Predictions of a model fitted to DFT for known or invented materials (not first-principles results):

ML-r2SCAN+rVV10 gives hexagonal LaCd3As3 (P63/m) a hole effective mass of 0.36 m_e.

ML-r2SCAN+rVV10 predicts that tetragonal Ca4SnTe5 (P43) has a hole effective mass of 0.44 m_e.

ML-r2SCAN+rVV10 predicts that monoclinic K5SnBi3 (P21/c) has a hole effective mass of 1.51 m_e.

ML-DFT-r2SCAN predicts that orthorhombic InGa2Se4 (Imm2) has a hole effective mass of 1.53 m_e.

ML-DFT-r2SCAN predicts that InZrF5 (Cmce) has a hole effective mass of 2.16 m_e.

ML-r2SCAN+rVV10 gives monoclinic Na2Bi2HfTi2O10 (P21/c) a hole effective mass of 3.6 m_e.

ML-DFT-r2SCAN gives orthorhombic palladous bromide (Pnnm) a hole effective mass of 1.44 m_e.

ML-DFT-r2SCAN gives monoclinic PuAlCdF9 (P21) a hole effective mass of 31.9 m_e.

ML-DFT-r2SCAN gives triclinic ZnIn2GeO6 (P-1) a hole effective mass of 3.8 m_e.

ML-DFT-r2SCAN gives triclinic La3Th3PaO13 (P-1) a hole effective mass of 2.92 m_e.

ML-DFT-r2SCAN gives trigonal NaNiIO6 (P312) a hole effective mass of 6.8 m_e.

ML-DFT-r2SCAN predicts that orthorhombic Mg2ZrS4 (Cmcm) has a hole effective mass of 0.85 m_e.